Estimated by a model fitted to DFT

- Si2N2O (Cmc21), Nb interstitial [0], orthorhombic: surrogate r2SCAN energy barrier for diffusion (excluding formation) 0.76 eV
- polar orthorhombic HfO2, Be_Hf–V_Hf complex with charge -6: ML-estimated HSE06 migration barrier 1.97 eV
- ZnTe (F-43m), interstitial Al diffusion, zinc-blende, charge +3: ML-r2SCAN kinetic barrier to long-range diffusion 0.91 eV
- AlAs (F-43m), Si migration by the interstitial mechanism, zinc-blende, charge +4: ML-estimated HSE06 hopping barrier for long-range diffusion 2.25 eV
- monoclinic ZrO2, N on interstitial sites with charge +5: ML-estimated r2SCAN kinetic barrier to long-range diffusion 1.59 eV
- CdTe (F-43m), Co on interstitial sites in the +1 charge state, zinc-blende: ML-estimated r2SCAN long-range migration barrier 0.49 eV
- WS2 (tungsten disulfide) (P63/mmc, #194), interstitial vanadium diffusion, bulk 2H, net charge 0: estimated DFT (r2SCAN) migration barrier 1.37 eV
- germanium, interstitially diffusing I in the +1 charge state: ML-predicted r2SCAN migration enthalpy 1.64 eV
- SnO2, +2 state of Si_int, rutile: surrogate HSE06 migration energy 1.07 eV
- TiO2 (I41/amd), +3 state of mobile interstitial Sb, anatase: ML-estimated r2SCAN migration barrier 1.35 eV
- HfZrO4 (Pc), Ta atom at an interstitial site carrying total charge +1, ordered ferroelectric: surrogate HSE06 hopping barrier for long-range diffusion 2.14 eV
- ZnS (F-43m), Ge atom at an interstitial site carrying total charge -2, zinc-blende: ML-r2SCAN migration barrier 0.93 eV
- zinc-blende InP, Al_int^+1: estimated r2SCAN activation energy for migration 1.27 eV
- SiC, Si-site Cu with an adjacent Si vacancy [+1], 4H: ML-predicted r2SCAN diffusion barrier 3.87 eV
- Cu2O (Pn-3m), migration of interstitial B, cuprite, charge -1: surrogate HSE06 diffusion barrier 1.22 eV
- GaN (P63mc), -3 state of Lu_Ga with a neighbouring V_Ga, wurtzite: surrogate r2SCAN migration energy 2.46 eV
- ZrSiO4, +3 state of Ga in interstitial configuration, zircon-type: ML-predicted r2SCAN diffusion barrier 0.3 eV
- α-quartz germania, vanadium diffusing interstitially, singly positive: ML-estimated r²SCAN migration barrier 1.08 eV
- Si, migration of the vanadium interstitial, charge state +1: surrogate DFT (r2SCAN) migration barrier 1.29 eV
- MoS2, Ni(i) in charge state +2, bulk 2H: ML-estimated HSE06 activation energy for migration 1.06 eV
- CoSi2, Zn_Si bound to a nearest-neighbour Si vacancy, fluorite-type: ML-estimated r2SCAN energy barrier for diffusion (excluding formation) 1.9 eV
- AlN (P63mc), interstitial As diffusion, wurtzite, charge +3: ML-r2SCAN rate-limiting migration barrier 1.63 eV
- ZnO (P63mc), diffusing C interstitials with charge 0, wurtzite: ML-predicted r2SCAN energy barrier for diffusion (excluding formation) 1.58 eV
- bixbyite Y2O3, 0 state of S on the O site paired with a O vacancy: surrogate r2SCAN rate-limiting migration barrier 2.79 eV
- Al2O3 (R-3c), Se migration by the vacancy mechanism, corundum, on O's site, paired with a vacancy of O, charge 0: ML-predicted r2SCAN migration enthalpy 4.93 eV
- SnO, C_O–V_O complex in the -2 charge state, tetragonal: ML-estimated HSE06 rate-limiting migration barrier 2.18 eV
- Sc2O3, mobile interstitial Sn [+4], bixbyite: surrogate r2SCAN migration energy 2.13 eV
- fluorite CaF2, Sn_Ca–V_Ca pair, q = -2: ML-r2SCAN kinetic barrier to long-range diffusion 1.97 eV
- BeO, Zr(Be) diffusing via V(Be) [-2], wurtzite: ML-predicted r2SCAN migration energy 2.39 eV
- Si3N4 (P63/m), +3 state of Y on interstitial sites, β-phase: estimated HSE06 energy barrier for diffusion (excluding formation) 0.28 eV
- Ga2O3 (C2/m), migration of interstitial He, β-phase, charge 0: ML-predicted r2SCAN migration barrier 0.55 eV
- diamond, Zn_int in the 0 charge state: ML-r2SCAN diffusion barrier 2.64 eV